Estimates, from a fitted model

# ML-estimated band gap [electronvolts]
Dy2Ru2O7 (Fd-3m) 0.61
Cs1.97Rb0.03TeO3 4.05
EuBr3 2.45
MnBaSO 2.33
Sn3Cu2CdSe2S6 1.08
GaAgSiTe4 1.47
Mn3AlPOs2O14 1.41
ordered ZnTe0.5S0.5 2.54
CuGa0.8In0.2Te2 1.23
EuHgSn0.8Si0.2S4 (Ama2, #40) 2.16
DyFe0.94Mg0.06O3 2.14
WCe3O7 1.96
BaLi4B2O6 6.37
CaRbBr3 6.45
Tm3La5BaS13 2.29
AlAs0.9P0.1 2.15
LiRu1.84H3Ir0.16O6 0.72
ScAg2C5N6O 4.13
Al0.16In0.84N (P63mc, #186) 1.50
Ga0.1Cd0.9Sb0.1Te0.9 1.20
BaOF 4.23
RuAg2Ni3O6 1.29
Al0.95ZnAsIr0.05S 2.26
Ga4CaS7 3.50
InSI 2.64
MgSr2S3 4.11
Ni3Se3O10 3.67
K3Cu2Bi4.4La0.6S10 0.96
AlKSe2 3.54
Na2PtGe3O9 2.57
NiCr2Se4 0.63
Ni0.4Zn0.6H2O2 4.01